Estimated by a model fitted to DFT

At the ML-estimated r2SCAN level, vanadium migration by the interstitial mechanism in SiC [F-43m] (3C, charge +1) shows a migration barrier of 2.79 eV.
According to ML-HSE06, an O vacancy next to an extra, interstitial Co atom in HfO2 [Pca21] (remark: shallow levels aren't counted) has a location of ε(+3/+1) above the valence band edge of 3.45 eV.